Approximate values: calculated results with some random noise added.

Method: approximate HSE06 with spin–orbit coupling; property: valence band discontinuity ΔEv (positive if higher in In0.625Al0.375P); structure: the interface of InxAl1−xP (x = 0.625) with Hg0.0625Zn0.9375Se0.875Te0.125 on a (110) Ge substrate; value: about 0.13 eV.
For W-vacancy-assisted migration of W-site Cr in bcc W (Im-3m) (remark: The final single points moved r2SCAN's barrier by +0.25 eV, so it depends on the k-points, or on which electronic state a run finds), the formation energy of a vacancy expected from approximate r²SCAN is about 3.88 eV.
For reference, the approximate r²SCAN migration barrier ΔEm in all three dimensions (upper limit) for S migration by the vacancy mechanism in La2O3 (P-3m1, hexagonal, on O's site, paired with a vacancy of O, charge +2) is 2.23 eV.
Our approximate r²SCAN estimate of the lowest energy found at a separation of 4.36 Å relative to the nearest-neighbor pair (charge state -3) for the C-Lu pair (C_O–Lu_Hf) in monoclinic HfO2 (P2_1/c) is -0.26 eV.
Within the approximate HSE06 approximation, the complex binding energy (neutral defects, positive if bound) for Be on In's site next to S on P's site in zinc-blende InP (F-43m) takes the value 2.06 eV.
According to approximate HSE06, the complex binding energy (neutral defects, positive if bound) for the Sn-Sn pair (Sn_C–Sn_C) in C (Fd-3m) (remark: Sn_C–Sn_C(0) may not be converged) equals about -4.7 eV.
Checked the approximate r²SCAN work of separation with slabs frozen at the interface geometry for crystalline W3Y on top of a-ZrO2, with 4.5 interfacial O atoms per nm² (remark: a learned potential made the glass) and got 3.6 J m⁻².
The solute–vacancy pair binding energy (negative = repulsive) that approximate r²SCAN assigns to Pd migration by the vacancy mechanism in Ti (P63/mmc, hcp, on Ti's site, paired with a vacancy of Ti) is 0.07 eV.
Modelling Pb in place of Ge or Si at the interface of Si0.5Ge0.5 on Si(111) (1.95×10¹⁴ per cm²) (remark: the alloy is an ordered stand-in) with approximate HSE06, one finds that the dopant energy difference (Si0.5Ge0.5 interior minus Si interior) is about 0.0 eV.
The E(+2/+1) - E_VBM for the Sr-H pair (Sr_Hf–H_i) in ferroelectric orthorhombic HfO2 (remark: the host may rearrange around Sr_Hf–H_i(+2); the host may rearrange around Sr_Hf–H_i(+1)), according to approximate r²SCAN, is about 0.06 eV.
The complex binding energy (neutral defects, positive if bound) obtained with approximate HSE06 for the vacancy-H pair (V_O–H_i) in cubic Sc2O3 (Ia-3) (remark: the atom fills the vacancy) is 3.3 eV.
The approximate r2SCAN+rVV10 with HSE06 band edges prediction for the valence band discontinuity ΔEv (positive if higher in Cu2WS4) of 1L-tungsten disulfide/1L-copper tungsten sulfide (remark: this method failed a lab check: barrier for holes) is about -0.52 eV.
The short answer is that the approximate r2SCAN+rVV10 with HSE06 band edges valence band discontinuity ΔEv (positive if higher in WTeS) for 1L-PtSeTe/1L-WTeS (remark: this method failed a lab check: barrier for holes) is about -1.16 eV.
Estimated energy difference ΔE for Ge-site substitution in bulk-like Ge, measured from the main interface site for thallium replacing germanium or silicon at the interface between the Ge layer and the Si0.25Ge0.75(001) substrate (areal density 1.59 × 10¹⁴ cm⁻²) (remark: the alloy is an ordered stand-in) (approximate HSE06): about 0.02 eV.
Going by approximate HSE06, the complex binding energy (neutral defects, positive if bound) for the C-H pair (C_S–H_i) in molybdenite (MoS2) (P6_3/mmc) should be 2.45 eV.
System: P4mm PbTiO3(210) on Fm-3m GeTe(100); functional: approximate r2SCAN+rVV10 with HSE06 band edges; conduction band discontinuity ΔEc (positive if higher in PbTiO3): about 0.17 eV.
If you need the segregation energy normalised per defect for a Σ13(320) grain boundary in Mo with its roomy atom taken out and its tight atom taken out, approximate LDA (VASP, on a learned potential's structure, grain ang: 13, mesh ang: 16, relaxed ang: 9) gives -1.60 eV.
